ML-r²SCAN predicts that a (20-21)-oriented surface of BaTe [P6_3/mmc] has a surface energy σ of 0.44 J/m².
ML-r²SCAN predicts that a (111)-oriented surface of Ba16PbPt7O24 [Amm2] has a surface energy σ of 0.74 J/m².
ML-GGA-PBEsol gives a (111)-oriented surface of LaAu4Ga3 [P4/mmm] a surface energy σ of 0.96 J/m².
ML-r2SCAN+rVV10 gives a (001)-oriented surface of Li2ZnF4 [Pnna] a surface energy σ of 0.56 J/m².
ML-r2SCAN+rVV10 predicts that a (01-12)-oriented surface of TlZn8Co15S32 [R-3m] has a surface energy σ of 1.11 J/m².
ML-r²SCAN gives a (101)-oriented surface of Ca4O3Te [I-42m] a surface energy σ of 0.71 J/m².
ML-r²SCAN predicts that the (20-1) surface of ScHf3N4 [C2/m] has a surface energy σ of 1.82 J/m².
ML-r2SCAN+rVV10 gives a (10-14)-oriented surface of SrSn3Te4 [R-3m] a surface energy σ of 0.34 J/m².
ML-r²SCAN predicts that a (111)-oriented surface of ZnReSi [P4/nmm] has a surface energy σ of 1.65 J/m².
ML-r²SCAN gives a (20-23)-oriented surface of ScV2Os2Rh3N2 [P6_3/mmc] a surface energy σ of 2.50 J/m².
ML-r²SCAN predicts that a (110)-oriented surface of C2RhPt [Pmmm] has a surface energy σ of 1.31 J/m².
ML-r²SCAN gives a (100)-oriented surface of MgRhPdSb [F-43m] a surface energy σ of 1.14 J/m².
ML-r²SCAN gives a (071)-oriented surface of Pd11Hf3 [Amm2] a surface energy σ of 1.84 J/m².
ML-r²SCAN predicts that a (10-11)-oriented surface of Ba4NiO5 [R32] has a surface energy σ of 0.62 J/m².
ML-r²SCAN gives a (010)-oriented surface of ordered Cs0.5Rb0.5K2P [P-1] a surface energy σ of 0.21 J/m².
ML-r²SCAN predicts that a (210)-oriented surface of BaLa5AgSb2 [P-4m2] has a surface energy σ of 0.71 J/m².
ML-r2SCAN+rVV10 predicts that a (100)-oriented surface of Nd3GaO [Pm-3m] has a surface energy σ of 1.15 J/m².
ML-r2SCAN+rVV10 predicts that a (010)-oriented surface of Li2MgSiTe4 [C2] has a surface energy σ of 0.42 J/m².
ML-r²SCAN predicts that a (103)-oriented surface of Ra2CuTeO6 [I4/mmm] has a surface energy σ of 0.90 J/m².
ML-LDA predicts that a (001)-oriented surface of La2MgCBi [P4/mmm] has a surface energy σ of 0.89 J/m².
ML-r²SCAN gives a (001)-oriented surface of PdAuPb [Cmcm] a surface energy σ of 0.62 J/m².
ML-r²SCAN predicts that a (210)-oriented surface of Ga2AgSn3Pt10 [Pnma] has a surface energy σ of 1.28 J/m².
ML-r²SCAN predicts that a (100)-oriented surface of Y6MnFeGe11 [I-43d] has a surface energy σ of 1.12 J/m².
ML-r²SCAN predicts that a (210)-oriented surface of MoIrP [Pnma] has a surface energy σ of 1.91 J/m².